Crystal; Space group; Theory; Result
NbLi₈O₆; P1̄, No. 2; ML-r²SCAN+rVV10 shifted to the HSE06 gap; absorption threshold for vertical transitions at α = 1 μm⁻¹ 2.04 eV
NbAu₁₁Ba; C2/m, No. 12; ML-r²SCAN; density of states at the Fermi level 0.365 per eV per atom